## Fm-3m NdSe(100) grown on P-4m2 Ga2AsP(112) [zincblende (110)], lattice match 4
ML-r2SCAN+rVV10 results
remark: this method failed a lab check
ideal work of separation (W_sep): 1.15 J/m^2

## Cmcm Gd3NbO7(100) on F-43m AlSb(100), fit 2
ML-r2SCAN+rVV10 results
remark: this method failed a lab check
ideal work of separation (W_sep): 1.78 J/m^2

## ErS on AlP(001)
ML-r2SCAN results
interface energy E_int: 0.41 J/m^2

## InSb/In0.4375Ga0.5625As0.5625P0.4375 on InAs0.5625P0.4375(110)
ML-HSE06 + spin-orbit coupling results
remark: this method failed a lab check
band offset CBM(In0.4375Ga0.5625As0.5625P0.4375) − CBM(InSb): -0.41 eV

## barium tin fluoride (Ba2SnF8) [C2/m, #12]
ML-r2SCAN results
bulk modulus B0: 47.3 GPa

## magnesium titanium oxide (MgTiO3) [Cmcm, #63], neutral oxygen vacancy defect (VO), O-rich
ML-r2SCAN results
E_form: 5.30 eV

## La4MgSn12 [Im-3m]
ML-r2SCAN+rVV10 results
bulk modulus B0: 59 GPa

## Ge2 Ni4 O1 S1 Se4 [I212121, #24]
ML-r2SCAN+rVV10 results
predicted band gap: 0.00 eV